Values estimated by a neural network.

- Cs2LiScBi2 (space group Ibam), Bi migration by the vacancy mechanism, charge: -3, path: the easiest: ML-r²SCAN+rVV10 on a learned potential's paths E_m 1.36 eV
- zinc hydride (ZnH₂) (space group P4₂/mnm, #136): ML-DFT (r2SCAN) r2SCAN-calculated ε_inf 5.07
- CdGa₄As₄S (space group R3m, #160): ML-hybrid DFT (HSE06) predicted band gap 1.29 eV
- Ag₃CuCl₅ (space group Ibam, #72): ML-hybrid DFT (HSE06) predicted band gap 1.55 eV
- LaAlO₃(110) (Pm3̄m)/Cu₂ZnSiS₄(010) (Pmn2₁): ML-r²SCAN+rVV10 (remark: this method failed a lab check) ideal work of separation 0.79 J/m^2
- Cs₂Zr₂MnCuTe₂S₄ (space group P3, #143), (011̄1) surface plane: ML-r²SCAN+rVV10 γ_surf 0.42 J/m^2
- Mg₃Ga₇CoIr₇Pt (space group P6/m, #175): ML-DFT (r2SCAN) bulk modulus K 190 GPa
- β-Al0.5Ga1.5O3/β-Al0.75In0.25GaO3 on β-AlIn0.5Ga0.5O3(−201): an ML model of a dielectric-dependent hybrid+SOC (remark: this method failed a lab check) band offset CBM(β-Al₀.₇₅In₀.₂₅GaO₃) − CBM(β-Al₀.₅Ga₁.₅O₃) 0.22 eV
- crystalline OsV on top of amorphous Al₂O₃, with 4.5 interfacial O atoms per nm²: ML-DFT (r2SCAN) (remark: a learned potential made the glass; this method failed a lab check) EWF 4.81 eV
- SnSc₄Se₈ (space group P4̄m2, #115): ML-r²SCAN+rVV10 E_f -1.56 eV per atom
- BeZn₃In₂O₇ (space group Cm, #8): ML-DFT (r2SCAN) modulus of elasticity in shear 55 GPa
- Hg(NO₃)₂ (space group Pa3̄, #205), Dy atom occupying an O lattice site, under the most favorable growth conditions for the defect: ML-r²SCAN with HSE06 band edges (remark: further charges may be stable) energy of defect formation with the Fermi level at the gap centre 5.07 eV